## Ga0.5Al0.5As/AlP0.25As0.75 heterostructure, pseudomorphic on InP(001)
ML-HSE06 + spin-orbit coupling results
remark: this method failed a lab check
valence band offset (Al0.5Ga0.5As relative to AlAs0.75P0.25): 0.34 eV

## Ge0.5Si0.5/Ge0.8125Si0.1875 heterostructure, pseudomorphic on GaAs(110)
ML-HSE06 + spin-orbit coupling results
remark: this method failed a lab check
valence band offset (Si0.5Ge0.5 relative to Si0.1875Ge0.8125): -0.20 eV